Task: estimate the ML-PBEsol result for the (311) surface of NiNb2N4 (space group Fd-3m).
Answer: surface energy 1.31 J/m²

Q: What does ML-r2SCAN give for La6Pd5(210) surface (space group Pnnm, No. 58)?
A: The surface energy is 0.86 J/m².

Q: What does ML-r2SCAN+rVV10 give for Mg4S5Cl6(102) surface (space group P-1, No. 2)?
A: The surface energy is 0.29 J/m².

Task: estimate the ML-r2SCAN+rVV10 result for Tl5Cr2S4Br9(110) surface (space group Immm, No. 71).
Answer: surface energy 0.23 J/m²